Estimates from a network trained on simulations for possibly hypothetical materials

With ML-r²SCAN+U, we obtain for the (010) surface of CoNi2Ge3Rh2O12 [P1] a predicted Eg,surf of 1.05 eV. Calculations on a (110)-oriented tetragonal BeLi2Se4Si surface [I-4] with ML-DFT (r2SCAN) yield a predicted Eg,surf of 2.65 eV. Calculations on a (10-10)-oriented trigonal Al72AsN23O72 surface [P3m1] with ML-DFT (r2SCAN) yield a predicted Eg,surf of 1.68 eV. Calculations on a (-111)-oriented triclinic Hf2N12Sr6Ti3Zr surface [P1] with ML-DFT (r2SCAN) yield a predicted Eg,surf of 1.06 eV. Calculations on the (110) surface of orthorhombic BaSrSnTe4 (barium strontium tin telluride) [Ama2] with ML-r²SCAN+rVV10 yield a predicted Eg,surf of 1.17 eV. With ML-r²SCAN+U, we obtain for a (010)-oriented monoclinic FeO4Te surface [P2/c] a predicted Eg,surf of 0.72 eV. With ML-r²SCAN+U, we obtain for the (010) surface of monoclinic Cr2MnGaO6 (chromium manganese gallium oxide) [P2_1/c] a predicted Eg,surf of 0.72 eV. Calculations on the (11-20) surface of Ba2MgTeO6 [R-3m] with ML-r²SCAN+U yield a predicted Eg,surf of 3.18 eV. Calculations on the (10-1) surface of ZrNi(CO3)2 [P1] with ML-r²SCAN+U yield a predicted Eg,surf of 2.83 eV. With ML-DFT (r2SCAN), we obtain for a (110)-oriented cubic BO6Ra2Ta surface [Fm-3m] a predicted Eg,surf of 2.99 eV. With ML-DFT (r2SCAN), we obtain for a (111)-oriented cubic Gd2O3 surface a predicted Eg,surf of 3.34 eV. Calculations on a (011)-oriented orthorhombic I6NP3Sb2 surface [Immm] with ML-r²SCAN+rVV10 yield a predicted Eg,surf of 1.18 eV. Calculations on a (12-32)-oriented rhombohedral B6Ba6O18RhY surface [R-3] with ML-DFT (r2SCAN) yield a predicted Eg,surf of 1.24 eV. With ML-DFT (r2SCAN), we obtain for the (010) surface of triclinic Ba5Mo2N7 (barium molybdenum nitride) [P-1] a predicted Eg,surf of 0.57 eV. With ML-DFT (r2SCAN), we obtain for the (110) surface of AgTaO2(CO3) [Pmn21] a predicted Eg,surf of 2.42 eV. With ML-r²SCAN+rVV10, we obtain for the (103) surface of BiBS3 [Pnma] a predicted Eg,surf of 1.68 eV.